Machine-learning estimates for real and hypothetical materials

When a neutral S vacancy in Zn3Fe2GeS8 in P-421c (S-rich) is calculated with ML-r²SCAN+rVV10, the defect formation energy is 2.22 eV. We ran ML-r2SCAN meta-GGA on a neutral nitrogen monovacancy in ScTiN in Cc (N-rich conditions) and found that its defect formation energy is 4.82 eV. We ran ML-r2SCAN meta-GGA on a neutral zinc monovacancy in BaZnSnSe4 in I222 (Zn-rich conditions) and found that its defect formation energy is 3.27 eV. We ran ML-r2SCAN meta-GGA on a neutral Ba vacancy in Ba3Sr3Cr2C6 in Amm2 (Ba-rich) and found that its defect formation energy is 1.60 eV. When a neutral Se vacancy in MgAl2As2Se in Pmn21 (Se-rich) is calculated with ML-r²SCAN+rVV10, the defect formation energy is 4.37 eV. When a neutral carbon monovacancy in ZrV3C4 in I4/mmm (C-rich conditions) is calculated with ML-r2SCAN meta-GGA, the defect formation energy is -0.41 eV. We ran ML-r2SCAN meta-GGA on a neutral europium monovacancy in ν-europium orthoborate (Eu-rich conditions) and found that its defect formation energy is 10.50 eV. When a neutral selenium monovacancy in Sc2Nb6CuSb2Se10 in P63/m (Se-rich conditions) is calculated with ML-r2SCAN meta-GGA, the defect formation energy is 3.39 eV.